Learned estimates of DFT results for possibly hypothetical materials:

[ML-RPBE] Ti3NiC2 (space group P63/mmc), (0001)-oriented surface: adsorption energy of OH by RPBE = -2.29 eV
[ML-RPBE] Al8Zn2In2TeAs10S (space group Pc), (110)-oriented surface: adsorption energy of H by RPBE = 0.53 eV
[ML-r2SCAN meta-GGA] YMo6Ga4 (space group P-6m2), (0001)-oriented surface: adsorption energy of H by r2SCAN = -1.06 eV
[an ML model of the study of adsorption in HSE06+D4 (starting from r²SCAN's structures)] ScHfTe2 (space group R-3m), (10-14)-oriented surface: adsorption energy of S by HSE06+D4 = -2.05 eV
[an ML model of the study of adsorption in HSE06+D4 (starting from r²SCAN's structures)] Zr3SbO8 (space group P1), (011)-oriented surface: adsorption energy of CH3 by HSE06+D4 = 0.64 eV
[ML-RPBE] PtGe (space group Pnma), (011)-oriented surface: adsorption energy of O by RPBE = 1.14 eV
[an ML model of the study of adsorption in HSE06+D4 (starting from r²SCAN's structures)] Ge2Rh3Bi2 (space group I213), (100)-oriented surface: adsorption energy of S by HSE06+D4 = -0.92 eV
[ML-r2SCAN meta-GGA] Na2TcPb (space group R3m), (11-20)-oriented surface: adsorption energy of NH3 by r2SCAN = -0.61 eV